Output of a DFT surrogate (not calculations):

ML-r2SCAN gives glassy 75SiO2-13.8Al2O3-11.2La2O3 (mol%) (remark: a learned potential made the glass) a per-atom formation energy of -3.1 eV atom⁻¹. ML-r2SCAN+D3 predicts that amorphous Si29Se71 (remark: a learned potential made the glass) has a per-atom formation energy of -0.3 eV atom⁻¹. ML-r2SCAN predicts that amorphous Mg66La28Si6 oxide (remark: a learned potential made the glass) has a per-atom formation energy of -3.0 eV atom⁻¹. ML-r2SCAN+D3 predicts that amorphous As20Ge7Sb10Te41S22 (remark: a learned potential made the glass) has a per-atom formation energy of 0.0 eV atom⁻¹. ML-r2SCAN+D3 predicts that glassy As21Sb6Se46Te27 (remark: a learned potential made the glass) has a per-atom formation energy of 0.0 eV atom⁻¹. ML-r2SCAN predicts that glassy 36.3Al2O3-45.9SiO2-11.9Ta2O5-5.9TiO2 (mol%) (remark: a learned potential made the glass) has a per-atom formation energy of -3.0 eV atom⁻¹. ML-r2SCAN+D3 gives glassy Ge34Se30Te36 (remark: a learned potential made the glass) a per-atom formation energy of 0.0 eV atom⁻¹. ML-r2SCAN gives glassy Y0.44Si0.35Ta0.14Al0.07O1.253N0.374 (remark: a learned potential made the glass) a per-atom formation energy of -2.9 eV atom⁻¹. ML-r2SCAN+D3 predicts that amorphous Ge21Sb13Te15Se51 (remark: a learned potential made the glass) has a per-atom formation energy of -0.1 eV atom⁻¹. ML-r2SCAN+D3 predicts that glassy Ga9Ge22S55Te14 (remark: a learned potential made the glass) has a per-atom formation energy of -0.3 eV atom⁻¹. ML-r2SCAN gives glassy 35.8Al2O3-37.3SiO2-13.4Sc2O3-13.4SrO (mol%) (remark: a learned potential made the glass) a per-atom formation energy of -3.2 eV atom⁻¹. ML-r2SCAN+D3 predicts that glassy Ge34Si15Te51 (remark: a learned potential made the glass) has a per-atom formation energy of 0.1 eV atom⁻¹.